- Ca4Ni5Cu2 (P2/m): ML-DFT-r2SCAN Fermi velocity v_F (rms) 3.53 ×10⁵ m/s
- BaLaAl4 (F-43m): ML-DFT-r2SCAN Fermi velocity v_F (rms) 5.19 ×10⁵ m/s